Properties predicted by machine learning for real and hypothetical materials (not simulated directly):

| Crystal | Space group | Method | Binding energy per atom relative to free atoms (SOC included) [eV per atom] |
|---|---|---|---|
| Mg$_3$Pd$_3$Sn | Cmmm | ML-r²SCAN | 3.52 |